Properties predicted by machine learning for real and hypothetical materials.

TmNiGa3 (space group Pm-3m) was studied in ML-r²SCAN, where its electrical resistivity at 300 K equals 24.7 micro-ohm cm.
Within ML-r²SCAN, tetragonal In6NbZr7 (space group P42/nmc, No. 137) is found to have an electrical resistivity at 300 K of 59 micro-ohm cm.
orthorhombic B2ScTi (space group Pmma, No. 51) was studied in ML-r²SCAN, where its electrical resistivity at 300 K equals 29.1 micro-ohm cm.
Y3CZn2 (space group P-3m1) was studied in ML-r²SCAN, where its electrical resistivity at 300 K equals 96 micro-ohm cm.
orthorhombic GaOTi3 (space group Cmcm, No. 63) was studied in ML-r²SCAN, where its electrical resistivity at 300 K equals 39.3 micro-ohm cm.
hexagonal CrCuGe2La2 (space group P-6m2, No. 187) was studied in ML-r²SCAN, where its electrical resistivity at 300 K equals 98 micro-ohm cm.
cubic Au2COSc6 (space group Fm-3m, No. 225) was studied in ML-r²SCAN, where its electrical resistivity at 300 K equals 65 micro-ohm cm.
Within ML-r²SCAN, hexagonal Au5Co4Pt5Ti6 (space group P63/mmc, No. 194) is found to have an electrical resistivity at 300 K of 65 micro-ohm cm.
Within ML-r²SCAN, YLa3Ir8 (space group R3m) is found to have an electrical resistivity at 300 K of 101 micro-ohm cm.
cubic CaSn2 (space group Fd-3m, No. 227) was studied in ML-r²SCAN, where its electrical resistivity at 300 K equals 32.7 micro-ohm cm.
Within ML-r²SCAN, rhombohedral Ir4Ni2Rh2Y3Zn3 (space group R3m, No. 160) is found to have an electrical resistivity at 300 K of 51 micro-ohm cm.
tetragonal As3Sc2Se (space group P4mm, No. 99) was studied in ML-r²SCAN, where its electrical resistivity at 300 K equals 19.1 micro-ohm cm.
HfCo4Ag (space group F-43m) was studied in ML-GGA-PBEsol, where its electrical resistivity at 300 K equals 29.1 micro-ohm cm.
Within ML-r²SCAN, orthorhombic PZr2 (space group Pnma, No. 62) is found to have an electrical resistivity at 300 K of 88 micro-ohm cm.
Within ML-r²SCAN, orthorhombic Ba2Cu5Pd5 (space group Pmmm, No. 47) is found to have an electrical resistivity at 300 K of 12.3 micro-ohm cm.
Within ML-r²SCAN, trigonal NS2Sc3 (space group P-3m1, No. 164) is found to have an electrical resistivity at 300 K of 31.2 micro-ohm cm.